Machine-learning estimates, not calculations

At the ML-predicted r2SCAN+rVV10 level, P-31m Ta₂N (0001) on a Pm-3m MgAu (111) substrate shows a separation work of 3.21 J/m².